Estimates for ideal, clean interfaces

formula & functional & remark & work of separation W$_{sep}$ [J/m2] \\
\hline
NbC (100) (Fm$\bar{3}$m) on top of PbTe (100) (Fm$\bar{3}$m) & ML-r²SCAN+rVV10 & this method failed a lab check: work of separation & 0.88 \\
Fe (110) on an InTaO$_{4}$ (010) substrate & ML-r²SCAN+rVV10 & this method failed a lab check: a work of adhesion's change between two substrates & 2.04 \\
P63/mmc Lu(10-10) on I41/a HfGeO4(001) & ML-r²SCAN+rVV10 & this method failed a lab check: work of separation & 3.57 \\
NaBr (100) (Fm$\bar{3}$m) on top of NiO (100) (Fm$\bar{3}$m) & ML-r²SCAN+rVV10 & - & 0.47 \\
Im-3m Ta(111) on F-43m AlP(111)A & ML-r²SCAN+rVV10 & this method failed a lab check: work of separation & 3.78 \\
C2/m NbAs2(20-1) on P21/c ZrO2(11-1) & ML-r²SCAN+rVV10 & this method failed a lab check: work of separation & 0.91 \\
LaCd (100) (Pm$\bar{3}$m) on top of TiB (001) (Pnma) & ML-r²SCAN+rVV10 & - & 2.67 \\
Pt$_{2}$B (0001) (P6$_{3}$/mmc) on top of Sn (101) (I4$_{1}$/amd) & ML-r²SCAN+rVV10 & - & 2.66 \\